Formula & Symmetry & Functional & Universal anisotropy factor A$_U$ \\
\hline
CaZnMnF6 & P312 & ML-r2SCAN+U & 1.0 \\
LaIr3B2 & P6/mmm & ML-DFT (r2SCAN) & 0.3 \\
orthorhombic Hf$_2$Te$_{13}$ & Cmm2, no. 35 & ML-DFT (r2SCAN) & 3 \\
hexagonal ZnGaNb$_2$ & P$\bar{6}$m2, no. 187 & ML-DFT (r2SCAN) & 1.6 \\